# Surrogate-model predictions for known or invented materials

We ran ML-DFT-r2SCAN on Pd₂RuNb (space group P4/mmm) and found that its unscreened plasma frequency is 4.7 eV.
When C₄H₆N₂O₃ (space group P2₁2₁2₁) is calculated with ML-r²SCAN+rVV10, the hole effective mass mh* is 9 m0.
We ran ML-r²SCAN+rVV10 on amorphous La59B35Zr6 oxide (remark: a learned potential made the glass) and found that its formation energy per atom (E_form) is -3.4 eV per atom.
We ran ML-r²SCANh on Zn₁₆TiGe₈Si₇P₃₂ (space group P4̄) and found that its formation enthalpy is -0.4 eV per atom.
When Mg replacing Li (Mg_Li) in ordered LiTa₀.₇₅Nb₀.₂₅O₃ (space group R3) is calculated with ML-DFT-HSE06 (remark: further charges may be stable), the E(+/0) - E_VBM is 4.5 eV.
We ran ML-r²SCAN+rVV10 on Ti4ZnNi3O12 (space group P-1) (remark: without LO-TO splitting) and found that its highest-frequency Γ mode without LO–TO splitting is 738 cm^-1.
We ran ML-DFT-r2SCAN on Cd₂V₃O₅ (space group I4/mmm) and found that its formation enthalpy is -1.9 eV per atom.
We ran ML-r²SCAN+rVV10 on Sn₃K₄Se₈ (space group Ccce) and found that its shear modulus is 10 GPa.